{"formula": "Sr2Rh2Al3", "sg": "C2/m", "xc": "ML-r2SCAN", "ħω_p (max) [eV]": 4.22}
{"formula": "Ca2NiZn8", "sg": "P4/mmm, no. 123", "xc": "ML-r2SCAN", "ħω_p (max) [eV]": 5.80}
{"formula": "La4Au2Zn", "sg": "R-3m, no. 166", "xc": "ML-r2SCAN", "ħω_p (max) [eV]": 2.90}
{"formula": "TaNb5Al4", "sg": "P4/mmm, no. 123", "xc": "ML-r2SCAN", "ħω_p (max) [eV]": 4.70}
{"formula": "CoMn2Zn4", "sg": "I4/mmm", "xc": "ML-r2SCAN", "ħω_p (max) [eV]": 4.38}
{"formula": "CaLaIrO6", "sg": "P-31c", "xc": "ML-r2SCAN", "ħω_p (max) [eV]": 1.20}
{"formula": "AuPt4Ru5", "sg": "P4/mmm, no. 123", "xc": "ML-r2SCAN", "ħω_p (max) [eV]": 6.93}
{"formula": "Ba14NbAg7Ge13", "sg": "Amm2", "xc": "ML-r2SCAN", "ħω_p (max) [eV]": 2.14}